Rough figures, taken from calculations and perturbed at random.

The approximate r2SCAN data give the interfacial segregation energy (Ge bulk reference) for the Cl interstitial at the interface between Ge and the Si(110) substrate (1.59×10¹⁴ per cm²) (remark: another sort of site lies lower) as about -0.01 eV.
If you need the bulk-to-site segregation energy for Se for Si in the film (site 4, with 4 Ti, 1 Ge and 1 Si as neighbours) at a contact of amorphous Ti0.50(Si,Ge)0.50 on Si0.5Ge0.5, wide sample 1, approximate r²SCAN (VASP, relaxed) gives about -2.7 eV.
Approximate r2SCAN band offset shift (Ge − Si) for Sn in place of Ge or Si at the interface of Ge on Si(111) (1.95×10¹⁴ per cm²): 0.0 eV.
Property: binding energy Eb (energy released on pairing) for n-type limit, EF = Ec; system: the Si_C-As_Si associate in 4H-SiC (remark: As_Si–Si_C can rearrange into a lower defect); approximate HSE06 value: about 1.09 eV.
Checked the approximate r2SCAN energy of segregation to the interface from within GaP for Na as an interstitial at the interface of GaP on Si(001) (0.84×10¹⁴ per cm²) and got -0.17 eV.
The approximate HSE06 data give the binding energy Eb (energy released on pairing) for neutral pair from neutral constituents for the O_As-In_Ga associate in zinc-blende GaAs (F4̄3m) as about 0.41 eV.
Approximate HSE06 | Zn migration by the vacancy mechanism in CaF2 (Fm-3m, fluorite-type, on Ca's site, paired with a vacancy of Ca, charge -2) | highest saddle-point energy for solute jumps | 1.3 eV
Q: What is the approximate PBE0 transition level ε(+/2+) measured from the VBM for the N_O-Hf_Ge associate in quartz-type GeO₂ (remark: the host may rearrange around Hf_Ge–N_O(+2))? A: about 2.16 eV.
Property: transition level ε(3−/−) measured from the VBM; system: a vacancy of S next to a vacancy of S in 2H-MoS2 (P63/mmc) (remark: v_S–v_S(-3) has its parts in two layers); approximate r2SCAN value: 0.40 eV.
The approximate PBE0 functional places the transition level ε(+/2+) measured from the VBM for Si on Al's site next to a vacancy of Al in theta-Al2O3 (C2/m) (remark: the host may rearrange around Si_Al–v_Al(+2); the host may rearrange around Si_Al–v_Al(+1)) at 0.0 eV.
The approximate HSE06 result for the binding energy Eb (energy released on pairing) for neutral pair from neutral constituents of the P_Si-Al_Si associate in 3C-SiC (F4̄3m) (remark: Al_Si(0) may not be converged) is 2.18 eV.
We consider Ga on Al's site next to La on Al's site in α-Al2O3 (R-3c) (remark: some electrons of Ga_Al(-2) may be the host's own), for which the approximate PBE0 binding energy Eb (energy released on pairing) for Ga_Al[2−] + La_Al[0] → (Ga_Al–La_Al)[2−] is 0.2 eV.
